Surrogate-model predictions

* ferroelectric orthorhombic HfO2, S_O-W_Hf pair: estimated HSE06 defect-pair binding energy for S_O(0) + W_Hf(0) → S_O–W_Hf(0) 0.7 eV